ML-r²SCAN+rVV10 predicts that the TmLaCa2S5(210) surface [Fm-3m] (from the bulk band edges) (remark: 4f levels left out) has a valence band maximum below the vacuum level of 5.3 eV.
ML-r²SCAN+rVV10 predicts that MoP(10-10) (P-6m2)/Ru(10-11) (P63/mmc), lattice match 2 (remark: this method failed a lab check) has a work of separation W_sep of 4.9 J m⁻².